Approximate values: calculated results with some random noise added.

Evaluating the (2+/3+) charge transition level above the VBM for the (C_i–B_C) defect complex in 4H-carborundum (No. 186) (remark: B_C–C_i(+3) has rearranged away from the named sites; B_C–C_i(+2) has rearranged away from the named sites) with approximate HSE06 hybrid DFT gives 1.25 eV.
For C on Al's site next to Mg on Al's site in α-Al2O3 (R-3c) (remark: C_Al–Mg_Al(-5) has rearranged away from the named sites; the host may rearrange around C_Al–Mg_Al(-5); some electrons of C_Al–Mg_Al(-5) may be the host's own; C_Al–Mg_Al(-5) may not be converged; C_Al–Mg_Al(-6) can rearrange into a lower defect; C_Al–Mg_Al(-6) has rearranged away from the named sites; the host may rearrange around C_Al–Mg_Al(-6); some electrons of C_Al–Mg_Al(-6) may be the host's own; C_Al–Mg_Al(-6) may not be converged), the (6-/5-) charge transition level above the VBM at the approximate r2SCAN meta-GGA level of theory is about 6.8 eV.
For a GaSe/BiOI heterobilayer (remark: this method failed a lab check: barrier for holes), the valence band offset of BiOI with respect to GaSe at the approximate r²SCAN+rVV10 with HSE06 band edges level of theory is about -0.21 eV.
For a system consisting of a Ta2O5 (100) (C2/c)/Te (10-10) (P3_121) junction, the approximate r²SCAN+rVV10 with HSE06 band edges conduction band offset of Ta2O5 with respect to Te is 0.7 eV.
Estimated (-/+) charge transition level below the CBM for Sc on Al's site next to interstitial H in wurtzite AlN (P63mc) (approximate HSE06 hybrid DFT): about 2.4 eV.
In the approximate HSE06 hybrid DFT description of the (B_Si–Al_Si) defect complex in sinoite (disilicon dinitride oxide), the binding energy for neutral defects (> 0 is attractive) is 0.5 eV.
At the approximate r2SCAN meta-GGA level, the energy barrier for three-dimensional migration for Ti migration by the vacancy mechanism in W (Im-3m, bcc, on W's site, paired with a vacancy of W) is 2.2 eV.
The approximate r²SCAN (Ansatz, relaxing) grain boundary segregation energy per defect for a Σ5(310) grain boundary in molybdenum with oxygen atoms occupying interstices 1 and 2 is about -2.43 eV.
At the approximate HSE06 hybrid DFT level, the metastable (2-/-) charge transition level below the CBM for the (H_i–V_La) defect complex in rhombohedral perovskite lanthanum aluminium oxide is 5.0 eV.
Our approximate r2SCAN meta-GGA estimate of the formation energy ΔEf per vacancy for Al-vacancy-assisted migration of Al-site Cu in cubic aluminium (No. 225, fcc) is about 0.87 eV.
Applied to boron substituted for gallium or indium at the interface between In0.25Ga0.75N and the GaN(0001) substrate (2.85 x 10^14 cm^-2), approximate HSE06 hybrid DFT gives the segregation energy E_seg from the In0.25Ga0.75N interior as -0.10 eV.
The approximate r²SCAN+rVV10 prediction for the work per unit area to separate the interface into two free surfaces of R-3m As(0001) on Fm-3m LaMg3(100) is 1.6 J/m².
